Estimates for ideal, clean interfaces

{"compound": "NbN(100) (Fm-3m) with a PrHg(110) (Pm-3m) overlayer", "method": "ML-predicted r²SCAN+rVV10", "work of separation [J/m²]": 1.82}
{"compound": "Ti2GaN(0001) (P6_3/mmc) with a ZrRh3(111) (Pm-3m) overlayer", "method": "ML-predicted r²SCAN+rVV10", "work of separation [J/m²]": 5.35}
{"compound": "TlInTe2(100) (I4/mcm) with a GaSb(111)B (F-43m) overlayer", "method": "ML-predicted r²SCAN+rVV10", "work of separation [J/m²]": 0.39}
{"compound": "ZnF2(110) (P4_2/mnm) with a TaO2(101) (P4_2/mnm) overlayer", "method": "ML-predicted r²SCAN+rVV10", "remark": "this method failed a lab check: work of separation", "work of separation [J/m²]": 1.63}
{"compound": "P42/mnm MnO2(100) on R-3 MnTiO3(0001)", "method": "ML-predicted r²SCAN+rVV10", "work of separation [J/m²]": 0.94}
{"compound": "Hf5Ge3(10-10) (P6_3/mcm) with a Fe(100) (Im-3m) overlayer", "method": "ML-predicted r²SCAN+rVV10", "work of separation [J/m²]": 3.93}
{"compound": "BaHI(001) (P4/nmm) with a Pb(100) (Fm-3m) overlayer", "method": "ML-predicted r²SCAN+rVV10", "remark": "this method failed a lab check: work of separation", "work of separation [J/m²]": 0.25}
{"compound": "MgGeN2(010) (Pna2_1) with a Fe3Si(110) (Fm-3m) overlayer", "method": "ML-predicted r²SCAN+rVV10", "remark": "this method failed a lab check: work of separation", "work of separation [J/m²]": 2.4}
{"compound": "Cr2O3(0001) (R-3c) with a Sb2Te2Se(0001) (R-3m) overlayer", "method": "ML-predicted r²SCAN+rVV10", "work of separation [J/m²]": 0.51}
{"compound": "BaB2Se6(001) (Cmce) with a PrScO3(001) (Pnma) overlayer", "method": "ML-predicted r²SCAN+rVV10", "work of separation [J/m²]": 0.54}
{"compound": "TaO2(100) (P4_2/mnm) with a V3Sb(100) (Pm-3n) overlayer", "method": "ML-predicted r²SCAN+rVV10", "work of separation [J/m²]": 2.48}
{"compound": "NaErS2(0001) (R-3m) with a K2PdCl4(100) (P4/mmm) overlayer", "method": "ML-predicted r²SCAN+rVV10", "work of separation [J/m²]": 0.79}
{"compound": "LaOBr(001) (P4/nmm) with a Nb4N5(100) (I4/m) overlayer", "method": "ML-predicted r²SCAN+rVV10", "remark": "this method failed a lab check: work of separation", "work of separation [J/m²]": 0.63}
{"compound": "Ba3P2O8(01-15) (R-3m) with a Ru(10-10) (P6_3/mmc) overlayer", "method": "ML-predicted r²SCAN+rVV10", "remark": "this method failed a lab check: work of separation", "work of separation [J/m²]": 1.18}
{"compound": "Ni3P(101) (I-4) with a CaTi2O4(010) (Cmcm) overlayer", "method": "ML-predicted r²SCAN+rVV10", "work of separation [J/m²]": 2.32}
{"compound": "P-6m2 WC(10-10) on I4/mcm Zr2Si(211)", "method": "ML-predicted r²SCAN+rVV10", "work of separation [J/m²]": 4.71}
{"compound": "TaGe2(0001) (P6_222) with a TaB2(10-11) (P6/mmm) overlayer", "method": "ML-predicted r²SCAN+rVV10", "work of separation [J/m²]": 3.06}
{"compound": "MoO2(101) (P4_2/mnm) with a NiTe2(0001) (P-3m1) overlayer", "method": "ML-predicted r²SCAN+rVV10", "work of separation [J/m²]": 0.75}
{"compound": "Cd(0001)/B-terminated aluminium diboride-type VB2(0001) stack", "method": "ML-predicted r²SCAN+rVV10", "remark": "this method has passed no lab check, and failed one on pairs that react", "work of separation [J/m²]": 1.59}
{"compound": "B6As(01-12) (R-3m) with a 6H SiC(0001)A overlayer", "method": "ML-predicted r²SCAN+rVV10", "work of separation [J/m²]": 3.44}
{"compound": "Sr3SnO(100) (Pm-3m) with a Hf2Ge(101) (I4/mcm) overlayer", "method": "ML-predicted r²SCAN+rVV10", "work of separation [J/m²]": 1.63}
{"compound": "MgAl2O4(100) (Fd-3m) with a Ba3As2O8(01-12) (R-3m) overlayer", "method": "ML-predicted r²SCAN+rVV10", "work of separation [J/m²]": 1.22}
{"compound": "P63/mmc Be(0001) on Pm-3m SrTiO3(100)", "method": "ML-predicted r²SCAN+rVV10", "remark": "this method failed a lab check: work of separation", "work of separation [J/m²]": 1.27}
{"compound": "Cs2S(100) (Pnma) with a Ta2Se(001) (P4/nmm) overlayer", "method": "ML-predicted r²SCAN+rVV10", "remark": "this method failed a lab check: work of separation", "work of separation [J/m²]": 0.3}
{"compound": "Ca2PI(0001) (R-3m) with a MgGeO3(110) (C2/c) overlayer", "method": "ML-predicted r²SCAN+rVV10", "work of separation [J/m²]": 0.25}
{"compound": "ZrTe(10-10) (P-6m2) with a NiS(11-20) (R3m) overlayer", "method": "ML-predicted r²SCAN+rVV10", "work of separation [J/m²]": 0.43}
{"compound": "Au(111)/N-terminated antiperovskite-type Ti3AlN(111) stack", "method": "ML-predicted r²SCAN+rVV10", "remark": "this method has passed no lab check, and failed one on pairs that react", "work of separation [J/m²]": 2.23}
{"compound": "Pnma Ni2Ge(100) on P-6m2 WN(0001)", "method": "ML-predicted r²SCAN+rVV10", "work of separation [J/m²]": 4.34}
{"compound": "Zn(0001)/δ-MoN-type MoN(10−10) stack", "method": "ML-predicted r²SCAN+rVV10", "remark": "this method has passed no lab check, and failed one on pairs that react", "work of separation [J/m²]": 1.35}
{"compound": "Fm-3m Rb2S(111) on R-3 ZnPdF6(01-12)", "method": "ML-predicted r²SCAN+rVV10", "work of separation [J/m²]": 1.23}
{"compound": "LaScO3(001) (Pnma) with an AlInN2(100) (Pmc2_1) [wurtzite (11-20)] overlayer", "method": "ML-predicted r²SCAN+rVV10", "work of separation [J/m²]": 2.52}
{"compound": "Hf(0001)/molybdenum disilicide-type MoSi2(001) stack", "method": "ML-predicted r²SCAN+rVV10", "remark": "this method has passed no lab check, and failed one on pairs that react", "work of separation [J/m²]": 4.25}